Estimated by a model fitted to DFT

We ran ML-r2SCAN+rVV10 on cubic TaIr3(100) on GdFeO3-type SrRuO3(010) and found that its ideal work of separation (W_sep) is 5.1 J/m2.

When Fm-3m ThSe(100) on Fd-3m MgSc2S4(110) is calculated with ML-r2SCAN+rVV10 (remark: this method failed a lab check: work of separation), the ideal work of separation (W_sep) is 0.9 J/m2.

We ran ML-r2SCAN+rVV10 on orthorhombic YF3(010) on cubic SrN2O6(110) and found that its ideal work of separation (W_sep) is 0.4 J/m2.

We ran ML-r2SCAN+rVV10 on Fd-3m YPt2(111) on Pm-3m LiTl(111) and found that its ideal work of separation (W_sep) is 2.1 J/m2.

When hexagonal Sm(0001) on orthorhombic MoGe2(001) is calculated with ML-r2SCAN+rVV10, the ideal work of separation (W_sep) is 3.5 J/m2.

We ran ML-r2SCAN+rVV10 on orthorhombic YCuS2(100) on trigonal CaZn2As2(10-11) and found that its ideal work of separation (W_sep) is 0.6 J/m2.

We ran ML-r2SCAN+rVV10 on a Ba(110)/Si-terminated La2SiO5(010) stack (remark: this method failed a lab check: a work of adhesion's change between two substrates) and found that its separation work is 0.9 J/m2.

When cubic TaN(100) on α-Ti3SiC2(10-12) is calculated with ML-r2SCAN+rVV10, the ideal work of separation (W_sep) is 3.3 J/m2.

When orthorhombic PtSi(100) on orthorhombic PdGe(011) is calculated with ML-r2SCAN+rVV10, the ideal work of separation (W_sep) is 2.8 J/m2.

We ran ML-r2SCAN+rVV10 on Im-3m Fe(110) on Fd-3m Ti2C(110) and found that its ideal work of separation (W_sep) is 3.7 J/m2.

We ran ML-r2SCAN+rVV10 on Fd-3m LiZn(111) on Pm-3m HoHg(110) and found that its ideal work of separation (W_sep) is 1.6 J/m2.

We ran ML-r2SCAN+rVV10 on orthorhombic RuB2(001) on tetragonal Sn(101) and found that its ideal work of separation (W_sep) is 2.8 J/m2.

When Pnma Ir3Si4(100) on Pm-3m Ti3AlN(100) is calculated with ML-r2SCAN+rVV10, the ideal work of separation (W_sep) is 3.4 J/m2.

When orthorhombic Ni3B(010) on monoclinic HgCdO2(11-1) is calculated with ML-r2SCAN+rVV10 (remark: this method failed a lab check: work of separation), the ideal work of separation (W_sep) is 2.2 J/m2.

We ran ML-r2SCAN+rVV10 on cubic YZn(110) on orthorhombic Y4C5(010) and found that its ideal work of separation (W_sep) is 2.6 J/m2.

When CsCl-type HoMg(110) on tetragonal SrTiN2(001) is calculated with ML-r2SCAN+rVV10 (remark: this method failed a lab check: work of separation), the ideal work of separation (W_sep) is 1.3 J/m2.

When body-centered cubic W(100) on face-centered cubic Pt(111) is calculated with ML-r2SCAN+rVV10, the ideal work of separation (W_sep) is 5.8 J/m2.

When Cmcm Ta3N5(001) on R-3 CaPtF6(01-12) is calculated with ML-r2SCAN+rVV10, the ideal work of separation (W_sep) is 1.2 J/m2.

We ran ML-r2SCAN+rVV10 on orthorhombic HfSi(110) on monoclinic Zn2V2O7(021) (remark: this method failed a lab check: work of separation) and found that its ideal work of separation (W_sep) is 1.8 J/m2.

When monoclinic Pt3Si(110) on cubic ScPt(111) is calculated with ML-r2SCAN+rVV10, the ideal work of separation (W_sep) is 3.2 J/m2.

We ran ML-r2SCAN+rVV10 on Cu(111) on Mo-ended MoB2(0001) (rhombohedral MoB2 structure) (remark: this method has passed no lab check, and failed one on pairs that react) and found that its separation work is 4 J/m2.

We ran ML-r2SCAN+rVV10 on β-DyH2(111) on monoclinic Cu6Sn5(100) and found that its ideal work of separation (W_sep) is 1.6 J/m2.

We ran ML-r2SCAN+rVV10 on tetragonal NbAs(101) on cubic CsF(100) (remark: this method failed a lab check: work of separation) and found that its ideal work of separation (W_sep) is 0.3 J/m2.

We ran ML-r2SCAN+rVV10 on face-centered cubic Al(100) on trigonal MgBe2N2(10-11) (remark: this method failed a lab check: work of separation) and found that its ideal work of separation (W_sep) is 0.5 J/m2.

When rhombohedral SrCN2(01-12) on cubic ScAuSn(110) is calculated with ML-r2SCAN+rVV10, the ideal work of separation (W_sep) is 1 J/m2.

When orthorhombic KAs(001) on cubic SiC2N4(100) is calculated with ML-r2SCAN+rVV10, the ideal work of separation (W_sep) is 1 J/m2.

When P63/mmc Cd(0001) on Cmcm BaZnOS(010) is calculated with ML-r2SCAN+rVV10 (remark: this method failed a lab check: work of separation), the ideal work of separation (W_sep) is 0.4 J/m2.

When C2/m NbAs2(20-1) on F-43m GaAs(110) is calculated with ML-r2SCAN+rVV10 (remark: this method failed a lab check: work of separation), the ideal work of separation (W_sep) is 1 J/m2.

We ran ML-r2SCAN+rVV10 on Mn5Si3-type Ti5Si3(10-11) on rhombohedral KNdS2(0001) (remark: this method failed a lab check: work of separation) and found that its ideal work of separation (W_sep) is 0.6 J/m2.

When tetragonal Ta2Se(001) on orthorhombic SrSn(111) is calculated with ML-r2SCAN+rVV10, the ideal work of separation (W_sep) is 0.6 J/m2.

We ran ML-r2SCAN+rVV10 on hexagonal Re(0001) on cubic Na2S(110) (remark: this method failed a lab check: work of separation) and found that its ideal work of separation (W_sep) is 1.1 J/m2.

We ran ML-r2SCAN+rVV10 on rhombohedral Pt2Te3(0001) on tetragonal Ag2BaGeS4(100) (remark: this method failed a lab check: work of separation) and found that its ideal work of separation (W_sep) is 0.3 J/m2.